According to ML-hybrid DFT (HSE06), Cs2Cu2NpTe4 (C2/m) has an estimated electronic band gap of 0.60 eV.
At the ML-GW (G0W0@HSE06) level, AlGa3B2N6 (P3m1) shows an estimated electronic band gap of 4.76 eV.
According to ML-hybrid DFT (HSE06), Rb2Sr2TaVS8 (P21/m) has an estimated electronic band gap of 2.24 eV.
At the ML-hybrid DFT (HSE06) level, MnScNbO6 (P212121) shows an estimated electronic band gap of 3.42 eV.
According to ML-DD-r²SCANH with spin-orbit coupling, MgAl2SiAs4 (I-4) has an estimated electronic band gap of 2.07 eV.
At the ML-hybrid DFT (HSE06) level, Zn8Al8O7N8S (P1) shows an estimated electronic band gap of 3.53 eV.
According to ML-hybrid DFT (HSE06), HfZr3Si4 (Pm) has an estimated electronic band gap of 0.00 eV.
According to ML-hybrid DFT (HSE06), Ba4SnRu3O12 (R-3m) has an estimated electronic band gap of 1.50 eV.